Approximate values: calculated results with some random noise added.

Turning to N on O's site next to S on O's site in alpha-quartz SiO2 (P3221), the approximate HSE06 binding energy Eb (neutral defects, energy cost of separating the pair) amounts to about 0.11 eV.
Entry for a nearest-neighbor H_i–P_Ge pair in zinc blende Si0.5Ge0.5 (F-43m, chemically ordered alloy): approximate HSE06 binding energy Eb (neutral defects, energy cost of separating the pair) = 1.9 eV.
The short answer is that the approximate HSE06 binding energy Eb (neutral defects, energy cost of separating the pair) for a nearest-neighbor Vac_O–Hf_Y pair in bixbyite yttria is about 0.21 eV.
Modelling a nearest-neighbor Si_Ge–As_Ge pair in argutite (germania) with approximate HSE06, one finds that the binding energy Eb (neutral defects, energy cost of separating the pair) is about 0.01 eV.
For a system consisting of a nearest-neighbor Zn_Ga–Si_As pair in cubic gallium(III) arsenide, the approximate HSE06 binding energy Eb (neutral defects, energy cost of separating the pair) is 0.4 eV.
The approximate HSE06 result for the binding energy Eb (neutral defects, energy cost of separating the pair) of a nearest-neighbor N_i–Zr_Al pair in wurtzite aluminum nitride (P63mc) is 3.6 eV.
With exchange and correlation described by approximate HSE06, the binding energy Eb (neutral defects, energy cost of separating the pair) for a nearest-neighbor Si_i–Pt_Si pair in diamond cubic silicon (Fd-3m) (remark: Pt_Si–Si_i(0) has rearranged away from the named sites) is 4.09 eV.
Turning to B on Si's site next to interstitial C in diamond cubic Si (Fd-3m), the approximate HSE06 binding energy Eb (neutral defects, energy cost of separating the pair) amounts to 2.37 eV.
Entry for a nearest-neighbor O_C–Ga_Si pair in 4H-silicon carbide: approximate HSE06 binding energy Eb (neutral defects, energy cost of separating the pair) = 2.82 eV.
Density functional theory with approximate HSE06 puts the binding energy Eb (neutral defects, energy cost of separating the pair) for a nearest-neighbor Si_Al–C_O pair in corundum (aluminum oxide) at 5.62 eV.
Using approximate HSE06, we find that the binding energy Eb (neutral defects, energy cost of separating the pair) for a nearest-neighbor Sc_Ga–In_Ga pair in hexagonal gallium(III) nitride is -0.3 eV.
What does approximate HSE06 give for the binding energy Eb (neutral defects, energy cost of separating the pair) of As on Ga's site next to C on As's site in zinc-blende GaAs (F-43m)? 0.8 eV.
Here the binding energy Eb (neutral defects, energy cost of separating the pair) for a nearest-neighbor Zn_Ga–Te_P pair in zinc blende gallium(III) phosphide is given by approximate HSE06 as about 2.31 eV.
Next is Hf on Al's site next to interstitial O in alpha-Al2O3 (R-3c), where approximate HSE06 puts the binding energy Eb (neutral defects, energy cost of separating the pair) at 3.82 eV.
In the case of Ge on Y's site next to Ge on Y's site in cubic Y2O3 (Ia-3), the binding energy Eb (neutral defects, energy cost of separating the pair) from approximate HSE06 is 2.61 eV.
For the binding energy Eb (neutral defects, energy cost of separating the pair) for a nearest-neighbor Na_Sr–Al_Ti pair in tetragonal STO (I4/mcm) (remark: sensitive to the host's soft mode; the perfect host can distort, which the reference lacks; the host may rearrange around Al_Ti–Na_Sr(0)), the approximate HSE06 value is about 1.06 eV.
